Estimates, from a fitted model

# ML-estimated thermal conductivity [W m⁻¹ K⁻¹]; ML-estimated bulk modulus [gigapascals]; ML-estimated volume per atom [Å³]
Rb2FeCu | 8.7 9.9 40.0
AgTlAl2Te4 | 0.54 30.5 30.0
ordered Mg0.25Cd0.75Te | 2.23 40.0 33.3
Cs2BrAs | 0.50 12.1 42.8
BeAl1.97Cr0.03O4 | 26.8 241 8.20
Gd3AlO6 | 3.06 145 13.65
SrHI0.4Cl0.6 | 1.34 30.1 22.5
hexagonal AgLu3SiS7 [P6_3] | 0.94 76 20.0